# Learned estimates of DFT results for known or invented materials (not calculations)

Formula  Space group  Case  Functional  Remark  Result
Sc2GeSe5  C2/c, No. 15  temperature: 300  ML-r²SCAN  -  lattice contribution to the thermal conductivity at room temperature (directional average, single isotope per element, r2SCAN + BTE) 1.5 W/(m·K)
amorphous Zr54La46 oxide  -  -  ML-r2SCAN+rVV10  a learned potential made the glass  modulus of elasticity in tension 105 GPa
TaAgRb2S4  Fddd, No. 70  (001) facet, from the bulk band edges  ML-r²SCAN  -  E_vac − E_VBM 5.0 eV
VSi2 contact to GaSb(001)  -  -  ML-r2SCAN with HSE06 band edges  this method failed a lab check  n-type Schottky barrier height 0.4 eV
Al3ScC3  P63/mmc, No. 194  point defect Si_{Al}  ML-HSE  further charges may be stable  (0/1+) CTL above the VBM 0.7 eV
Cu2MgSiS4(010) [Pmn21] with a RuAl(110) [Pm-3m] overlayer  -  -  ML-r2SCAN+rVV10 with HSE06 band edges  this method failed a lab check  n-type Schottky barrier height 1.7 eV
Zn2RhNi  P4/mmm, No. 123  -  ML-r²SCAN  -  rigidity modulus 79 GPa
MgSr4F10  I4/m, No. 87  -  ML-r²SCAN  -  average electron effective mass 0.6 m0